Calculated results with some random noise added

- monoclinic HfO2 in P21/c, Sn on Hf's site next to Y on Hf's site: approximate HSE06 charge-state transition level (+1/0) referenced to the VBM -0.46 eV